About these data: all values are estimated by a machine-learned model of the named method and are neither calculated nor measured. Some random noise has been added.

What does ML-predicted HSE06 hybrid DFT give for the binding energy (neutral pair from neutral constituents, positive if bound) of a nearest-neighbor Au_i–Sc_Si pair in diamond cubic Si? 2.8 eV.
For a system consisting of interstitial Ni trapped by the AlV cluster in diamond-cubic germanium (Fd-3m) (remark: all defects neutral), the ML-predicted HSE06 hybrid DFT binding energy of the added interstitial is 2.8 eV.
As for the Fe (110)/NaCl (110) (rock salt type) stack with H at 10.6 atoms per nm² between the layers (remark: not checked against measurements), the relaxed separation work with ML-predicted r2SCAN meta-GGA comes out at 0.2 J m⁻².
For a substitutional La atom adjacent to a substitutional Mn atom in C (Fd-3m, No. 227), the Eb (neutral defects, positive means attraction) expected from ML-predicted HSE06 hybrid DFT is about 3.29 eV.
ML-predicted HSE06 hybrid DFT predicts the complex binding energy (isolated defects minus complex) for neutral defects for the S-Sb pair (SSi–SbGe) in zincblende SiGe (No. 216, ordered mixed crystal) to be 1.1 eV.
Entry for the Co (0001)/LiF (001) (rock salt type) junction incorporating 4.8 atoms/nm² of S (remark: not checked against measurements): ML-predicted r2SCAN meta-GGA relaxed work of separation (impurity left on the energetically preferred surface) = about 0.1 J m⁻².
The short answer is that the ML-predicted HSE06 hybrid DFT binding energy (energy released on pairing) for neutral pair from neutral constituents for a Pd–Sb defect pair (PdGe–SbGe) in diamond-cubic germanium is 1.1 eV.
The predicted solute segregation energy (energy with the dopant at its preferred interface site less that with it in the semiconductor) for Cr at an interstitial site placed at the TiSi-on-Ge (111) interface (remark: an idealized interface), using ML-predicted r2SCAN meta-GGA, is about -2.6 eV.
The table lists the ML-predicted r2SCAN meta-GGA bulk-to-interface transfer energy (dopant energy at the best interface site minus that in the semiconductor) for Mn at an interstitial site in the interfacial region of GdSi<sub>2</sub>/Ge (111) (remark: an idealized interface) as -3.4 eV.
The E_bind for neutral pair from neutral constituents (energy cost of separating the pair) obtained with ML-predicted HSE06 hybrid DFT for As on Ge's site next to interstitial Pd in zinc-blende SiGe (F-43m, an ordered alloy) is 0.2 eV.
